A fitted model's guesses for possibly hypothetical materials (not first-principles results):

LiH(100) [Fm-3m] grown on Ca3AsN(100) [Pnma] by ML-r2SCAN+rVV10 (remark: this method failed a lab check) -> ideal work of separation 0.6 J/m2
PdMn4Hf5 in P4/mmm by ML-r2SCAN -> unscreened plasma frequency 3.2 eV